Learned estimates of DFT results for possibly hypothetical materials:

formula, symmetry, functional, linear birefringence
Al1 Ga1 O6 Zn3, R3m, ML-HSE06 hybrid DFT, 0.010